# Neural-network predictions for known or invented materials (not simulated directly)

compound  method  dens. [g/cm³]
melt-quenched amorphous Sb26Te74 (at.%)  an ML model of a learned potential  6.1
amorphous Ge20Si7S73  an ML model of a learned potential  2.1
melt-quenched amorphous Si0.46Y0.42Sc0.12O1.37N0.24  an ML model of a learned potential  3.9
melt-quenched amorphous Si0.63Mg0.24La0.13O1.21N0.32  an ML model of a learned potential  3.3
melt-quenched amorphous Ge18As35Te12Se35 (at.%)  an ML model of a learned potential  4.5
amorphous As73Ta27 oxide  an ML model of a learned potential  4.6
melt-quenched amorphous TiO2–SiO2 (55 mol% TiO2, 45 mol% SiO2)  an ML model of a learned potential  3.1
melt-quenched amorphous Ga8Si4Te56Se32 (at.%)  an ML model of a learned potential  5.1
melt-quenched amorphous Ga6As34Te32Se28 (at.%)  an ML model of a learned potential  4.9
melt-quenched amorphous In7As45Se48 (at.%)  an ML model of a learned potential  4.5
melt-quenched amorphous Si0.86Y0.14O1.24N0.46  an ML model of a learned potential  2.9
amorphous Al56Si25Sr12Ti7 oxide  an ML model of a learned potential  2.9
amorphous Al79Si11Mg10 oxide  an ML model of a learned potential  2.8
melt-quenched amorphous Ga18Se82 (at.%)  an ML model of a learned potential  4.3
melt-quenched amorphous (SiO2)0.773(La2O3)0.166(Y2O3)0.061  an ML model of a learned potential  3.7
amorphous Ge70S30  an ML model of a learned potential  4.2